Estimated by a model fitted to DFT

α-Al2O3, Nb_Al-O_i complex; ML-predicted HSE06 (remark: shallow levels aren't counted); E_C − ε(0/-1) 3.26 eV
SiC, diffusing Ta interstitials [+4], 4H; ML-estimated HSE06; migration barrier 2.09 eV
monoclinic HfO2, +3 state of I_O with a neighbouring V_O; estimated r2SCAN; kinetic barrier to long-range diffusion 2.65 eV
diamond cubic Si (Fd-3m), first-neighbour pair formed by As substituting for Si and Li at an interstitial site; surrogate HSE06; binding energy of the pair in charge state +2 -0.47 eV
bixbyite In2O3, single N atom replacing O adjacent to Y on the In sublattice; ML-HSE06 (remark: shallow levels aren't counted); E_C − ε(0/-1) 0.56 eV
hafnon (HfSiO4), 1NN complex of W substituting for Hf with Hf at an interstitial site; ML-estimated HSE06 (remark: shallow levels aren't counted); E(+1/0) − E_VBM 5.15 eV
wurtzite ZnO, nearest-neighbor pair of Hf in place of one Zn atom and C substituting for O; ML-HSE06; binding energy (Fermi level at mid-gap) 0.67 eV
orthorhombic Si2N2O, one Cu atom in an interstitial position and Na at a site normally held by Si side by side; estimated HSE06; binding energy (positive if they attract) (Na_Si(-3) + Cu_i(-1) → Na_Si–Cu_i(-4)) -0.4 eV
cuprite Cu2O, In on interstitial sites carrying total charge +1; estimated r2SCAN; hopping barrier for long-range diffusion 0.32 eV
zinc-blende GaAs, N_As-Cr_i complex; ML-estimated HSE06; defect-pair binding energy for N_As(0) + Cr_i(0) → N_As–Cr_i(0) 0.44 eV
molybdenite (MoS2) (P63/mmc), In_Mo substitutional defect directly beside La occupying one Mo site; ML-HSE06; fixed-charge binding energy (q = -3) -0.7 eV
MgO (Fm-3m), single Ga atom replacing Mg next to one Co atom in an interstitial position; estimated HSE06 (remark: shallow levels aren't counted); thermodynamic +1/0 level above the valence band 5.1 eV